# Output of a DFT surrogate for real and hypothetical materials

compound & space group & system & method & remark & result \\
\hline
Cs3Nd3Bi2Te9 & P212121, orthorhombic & - & ML-r2SCAN+rVV10 & - & direction-averaged phonon thermal conductivity of the isotopically pure crystal at 300 K from the Boltzmann transport equation with r2SCAN 0.54 W/(m K) \\
MnNiSb & F-43m, cubic & - & ML-r²SCAN & without LO-TO splitting & highest Γ-point phonon frequency 226 cm-1 \\
Na2C(PO4)2 & C2/c, monoclinic & neutral V_P, P-rich growth conditions & ML-r²SCAN & - & E_form 10.54 eV \\
a-ZrGaSiOxNy (Zr:Ga:Si = 49:35:16, O:N = 71:29) & - & - & ML-r²SCAN & a learned potential made the glass & static dielectric constant 18.1 \\
Li2WS4 & P-42m, tetragonal & - & ML-r2SCAN+rVV10 & - & bulk elastic modulus 15.0 GPa \\
KRu4Sb12 & I4cm & - & ML-r²SCAN & - & estimated bandgap energy 0.00 eV \\
C12H9BrClN3O3 & Cc, monoclinic & - & ML-r²SCAN & - & bulk elastic modulus 11.9 GPa \\
La2Rh2ZrSi3 & Amm2, orthorhombic & - & ML-r²SCAN & - & modulus of elasticity in shear 53 GPa \\
film of PtCoO2(01-12) [R-3m] on GaPO4(0001) [P3121], coincidence cell 2 & - & - & ML-r2SCAN+rVV10 with HSE06 band edges & this method failed a lab check & barrier height ΦBn 2.95 eV \\
MnAl9Cu13Ni & Cm, monoclinic & - & ML-r²SCAN & - & modulus of elasticity in shear 60 GPa \\
Cs2ZnF4 (1 1 0) surface & Pbam, orthorhombic & - & ML-r2SCAN+rVV10 & - & IP 5.42 eV \\
a-Ga13Ge26S48Si13 & - & - & ML-r2SCAN with HSE06's shift & a learned potential made the glass; this method failed a lab check & estimated optical band gap (Tauc) 1.13 eV \\
a-Al0.37Ge0.33Zr0.23La0.07O1.78 & - & - & ML-r2SCAN+rVV10 & a learned potential made the glass & tensile modulus 109 GPa \\
Sc(0001) bonded to CaO(110) & - & - & ML-r2SCAN+rVV10 with HSE06 band edges & - & barrier height ΦBn 1.02 eV \\
Tl3Mg2US6 & C2/m, monoclinic & thallium–magnesium anti-site defect pair, charge: 0 & ML-r²SCAN & - & defect formation energy E_form of a closely spaced antisite pair 1.02 eV \\
La2AuSe & Cmcm & - & ML-r2SCAN+rVV10 & - & plasma frequency 3.09 eV \\
Ag2HgSnTe3S & Cm, monoclinic & Sb_Sn & ML-r2SCAN+rVV10 with HSE06 band edges & further charges may be stable & charge-state transition level (+1/0) referenced to the VBM 0.41 eV \\
BaCaO2 & Pnma, orthorhombic & barium–calcium anti-site defect pair, charge: 0 & ML-r²SCAN & - & defect formation energy E_form of a closely spaced antisite pair 1.60 eV \\
LaAlO3(110) [Pm-3m] covered by KMgH3(110) [Pm-3m] & - & - & ML-r2SCAN+rVV10 & this method failed a lab check & work of separation 2.22 J/m² \\
Na2Si(PO4)2 & P-3, trigonal & - & ML-r²SCAN & - & effective hole mass 6.0 m₀ \\
nickel (Ni) & P63/mmc, hexagonal & dilute Zn impurity & ML-r²SCAN & - & solution energy E_sol (elemental solute reference) -0.39 eV \\
strontium gallate (SrGa2O4) & P21/c, monoclinic & Mn_Ga & ML-HSE06 & further charges may be stable & charge-state transition level (0/−1) referenced to the VBM 3.33 eV \\
zirconium (Zr) & P63/mmc, hexagonal & dilute La impurity & ML-r²SCAN & - & solution energy E_sol (elemental solute reference) 0.73 eV \\
SrIn2P2(10-10) [P63/mmc] covered by CuAu(101) [P4/mmm] & - & - & ML-r2SCAN+rVV10 & this method failed a lab check & work of separation 1.14 J/m² \\
LaY2TaO7 & Cmcm & - & ML-r²SCAN & - & optical permittivity ε_opt 4.32 \\
iridium (Ir) & Fm-3m, cubic & dilute Au impurity & ML-r²SCAN & - & solution energy E_sol (elemental solute reference) 1.44 eV \\
K3Ba2UTe6 & C2/m, monoclinic & - & ML-r2SCAN+rVV10 & - & me* 5.8 m₀ \\
MgF2(101) [P42/mnm] covered by Ta(110) [Im-3m], coincidence cell 3 & - & - & ML-r2SCAN+rVV10 & this method failed a lab check & work of separation 0.92 J/m² \\
Mn & P4132 & dilute Si solute & ML-r²SCAN & - & solution energy E_sol (elemental solute reference) -0.84 eV \\
SrAu3Hg2 & P63/mmc & (10-12) surface & ML-r²SCAN & - & vacuum work function 3.79 eV \\
yttrium orthosilicate (Y2SiO5) & C2/c, monoclinic & Zr_Y & ML-HSE06 & further charges may be stable & charge-state transition level (+1/0) referenced to the VBM 5.49 eV \\
largely disordered Fe3V/amorphous ZrO2 gate stack & - & - & ML-r²SCAN & a learned potential made the glass; this method failed a lab check & effective work function (EWF) 4.06 eV \\